# ML estimates

We ran ML-r2SCAN+rVV10 on monolayer PtSe2/Ru(10-10) and found that its Wad (unrelaxed) is 2.58 J/m2.
We ran ML-r2SCAN+rVV10 on monolayer Bi2Te3/TiTe2 and found that its Wad (unrelaxed) is 0.25 J/m2.